Estimates, from a fitted model

For each compound: ML-estimated energy gap [eV]; ML-estimated static dielectric constant
Nd$_{3.64}$Bi$_{2}$Ga$_{0.36}$O$_{9}$: 3.32, 26
Ca$_{2}$CoBr$_{2}$O$_{2}$: 3.21, 10
Ga1.65Cu0.3S2.7: 2.56, 9
Co$_{0.7}$Ni$_{0.3}$TiO$_{3}$: 2.20, 20
CdTa$_{4}$O$_{11}$: 4.19, 37
WSe$_{0.5}$S$_{1.5}$: 1.95, 11
Cs$_{3}$Ti$_{10}$C$_{4}$O$_{21}$: 2.53, 33
Sr$_{2}$Ni$_{0.7}$Zn$_{0.3}$MoO$_{6}$: 2.25, 21
Y$_{0.08}$Sc$_{0.92}$N$_{0.86}$ (space group #225): 1.14, 41
Li$_{2}$CdSnTe$_{4}$: 1.13, 10
GeB$_{3}$: 1.98, 12
Ag3SBr0.64F0.36: 1.18, 17
In$_{2}$B$_{0.9}$Cr$_{0.1}$P$_{3}$O$_{12}$ (space group #176): 4.57, 6.4
Mn4As2Cl2.55I0.45: 1.98, 11
OsGe$_{4}$ (space group #2): 0.34, 31
Ce$_{2}$VNiS$_{6}$: 0.44, 23
Na$_{2}$Pb$_{2}$Ag$_{4}$O$_{5}$: 2.18, 13
NaHf$_{2}$BiO$_{6}$ (space group #11): 3.34, 45
NaZnAsS$_{4}$: 2.64, 9
HfS$_{0.46}$Se$_{1.54}$: 1.34, 30
Cd$_{0.41}$Mg$_{0.59}$O: 4.08, 13
CoAs$_{6}$Ru$_{3}$: 0.55, 31
Co$_{6}$PS$_{5}$Cl: 0.74, 14
EuAl3B4O12: 3.33, 10